Estimates from a network trained on simulations for known or invented materials (not calculations)

We ran ML-r2SCAN+rVV10 with HSE06 band edges on the Fe(100)–1L-arsenene interface (remark: this method failed a lab check) and found that its electron barrier is 0.9 eV.
When monolayer TiS3 on Pt3Sn(111) is calculated with ML-r2SCAN+rVV10 with HSE06 band edges (remark: this method failed a lab check), the electron barrier is 0.2 eV.
When the Hf(0001)–1L-MoSi2N4 interface is calculated with ML-r2SCAN+rVV10 with HSE06 band edges (remark: this method failed a lab check), the electron barrier is 0.1 eV.
When monolayer MoTe2 on NbSe2 is calculated with ML-r2SCAN+rVV10 with HSE06 band edges (remark: this method failed a lab check), the electron barrier is 1.4 eV.
When the Sn(101)–1L-WSi2N4 interface is calculated with ML-r2SCAN+rVV10 with HSE06 band edges (remark: this method failed a lab check), the electron barrier is 1.1 eV.
We ran ML-r2SCAN+rVV10 with HSE06 band edges on the Y(10-10)–1L-MoSSe (S side down) interface (remark: this method failed a lab check) and found that its electron barrier is 0.7 eV.
We ran ML-r2SCAN+rVV10 with HSE06 band edges on the RhTe2–1L-WSSe (S side down) interface (remark: this method failed a lab check) and found that its electron barrier is 0.9 eV.
We ran ML-r2SCAN+rVV10 with HSE06 band edges on the CoSi2(110)–1L-Bi2Se3 interface (remark: this method failed a lab check) and found that its electron barrier is -0.6 eV.
When monolayer HfSe2 on Ni(111) is calculated with ML-r2SCAN+rVV10 with HSE06 band edges (remark: this method failed a lab check), the electron barrier is 0.2 eV.
When monolayer BiOI on NiAl(110) is calculated with ML-r2SCAN+rVV10 with HSE06 band edges (remark: this method failed a lab check), the electron barrier is -0.2 eV.
When the IrO2(110)–1L-HfSe2 interface is calculated with ML-r2SCAN+rVV10 with HSE06 band edges (remark: this method failed a lab check), the electron barrier is 0.9 eV.
We ran ML-r2SCAN+rVV10 with HSE06 band edges on the Td-WTe2–1L-MoTe2 interface (remark: this method failed a lab check) and found that its electron barrier is 1.0 eV.
We ran ML-r2SCAN+rVV10 with HSE06 band edges on the Re(0001)–1L-PtSe2 interface (remark: this method failed a lab check) and found that its electron barrier is 1.0 eV.
When monolayer PtS2 on As(0001) is calculated with ML-r2SCAN+rVV10 with HSE06 band edges (remark: this method failed a lab check), the electron barrier is 0.4 eV.
We ran ML-r2SCAN+rVV10 with HSE06 band edges on the HfN(100)–1L-GaS interface (remark: this method failed a lab check) and found that its electron barrier is 0.6 eV.
When the Pd(111)–1L-Sb2Te3 interface is calculated with ML-r2SCAN+rVV10 with HSE06 band edges (remark: this method failed a lab check), the electron barrier is 0.0 eV.